Machine-learning estimates, not calculations

| Formula | Method | Work of separation [J/m²] |
|---|---|---|
| NiS(11$\bar{2}$0) [R3m]/Ti$_{5}$Al$_{2}$C$_{3}$(0001) [R$\bar{3}$m] | ML-estimated r2SCAN+rVV10 | 4.27 |
| TiAl$_{3}$(101) [I4/mmm]/TiSi$_{2}$(111) [Fddd] | ML-estimated r2SCAN+rVV10 | 3.09 |
| FePt(001) [P4/mmm]/CuAl$_{2}$(211) [I4/mcm] | ML-estimated r2SCAN+rVV10 | 4.53 |
| Sr$_{3}$BiN(110) [Pm$\bar{3}$m]/BaZrO$_{3}$(110) [Pm$\bar{3}$m] | ML-estimated r2SCAN+rVV10 | 0.68 |